Calculated results with some random noise added

beta-Ga2O3, Mg_Ga-Mg_Ga complex by approximate HSE06 -> binding energy (positive if they attract) (Mg_Ga(0) + Mg_Ga(0) → Mg_Ga–Mg_Ga(0)) 0.25 eV
rock-salt MgO, complex of a nitrogen atom occupying an oxygen site and sodium replacing a magnesium atom by approximate HSE06 -> -1/-2 charge-state transition energy above the VBM 3.87 eV
zinc-blende SiGe (F-43m), Ga at a site normally held by Si directly beside B occupying one Ge site, an ordered alloy by approximate HSE06 -> binding energy for B_Ge(-1) + Ga_Si(-1) → B_Ge–Ga_Si(-2) -0.79 eV
BAs (F-43m), germanium hopping via vacancies, zinc-blende, on B's site, paired with a vacancy of B, charge -2 by approximate HSE06 -> migration barrier (in all three dimensions) 3.99 eV